Estimates for ideal, clean interfaces

{"formula": "BeSe(111)A [F4̄3m] covered by TiSi(001) [Pnma]", "xc": "surrogate r²SCAN+rVV10", "remark": "this method failed a lab check: work of separation", "ideal work of separation [J/m^2]": 1.2}
{"formula": "PtO₂(010) [Pnnm] covered by Ta(111) [Im3̄m]", "xc": "surrogate r²SCAN+rVV10", "remark": "this method failed a lab check: work of separation", "ideal work of separation [J/m^2]": 6.5}
{"formula": "SrSiO₃(100) [C2/c] covered by MgCu₂(100) [Fd3̄m]", "xc": "surrogate r²SCAN+rVV10", "remark": "this method failed a lab check: work of separation", "ideal work of separation [J/m^2]": 0.8}
{"formula": "Nb₅Ge₃(110) [I4/mcm] covered by NbGa₃(101) [I4/mmm]", "xc": "surrogate r²SCAN+rVV10", "ideal work of separation [J/m^2]": 3.9}
{"formula": "NiSi₂(110) [Fm3̄m] covered by NbIr₃(110) [Pm3̄m]", "xc": "surrogate r²SCAN+rVV10", "ideal work of separation [J/m^2]": 4.9}
{"formula": "Pm-3m SrMg(110) on Pm-3m RbAu(100)", "xc": "surrogate r²SCAN+rVV10", "remark": "this method failed a lab check: work of separation", "ideal work of separation [J/m^2]": 1.1}
{"formula": "Ba₂TiSi₂O₈(110) [P4bm] covered by Ca₂ZnN₂(110) [I4/mmm]", "xc": "surrogate r²SCAN+rVV10", "ideal work of separation [J/m^2]": 1.8}
{"formula": "BaO(100) [Fm3̄m] covered by Zr₃Al₃C₅(0001) [P6₃/mmc]", "xc": "surrogate r²SCAN+rVV10", "remark": "this method failed a lab check: work of separation", "ideal work of separation [J/m^2]": 1}
{"formula": "TbTe(100) [Fm3̄m] covered by NbPd₃(001) [I4/mmm]", "xc": "surrogate r²SCAN+rVV10", "ideal work of separation [J/m^2]": 2.3}
{"formula": "Mo₂C(010) [Pbcn] covered by V₃S(101) [I4̄2m]", "xc": "surrogate r²SCAN+rVV10", "ideal work of separation [J/m^2]": 4.9}
{"formula": "Imma Zn2SnO4(101) [spinel (111)] on P63/mmc MoTe2(0001)", "xc": "surrogate r²SCAN+rVV10", "ideal work of separation [J/m^2]": 0.6}
{"formula": "NaYS₂(0001) [R3̄m] covered by Bi(0001) [R3̄m]", "xc": "surrogate r²SCAN+rVV10", "remark": "this method failed a lab check: work of separation", "ideal work of separation [J/m^2]": 0.3}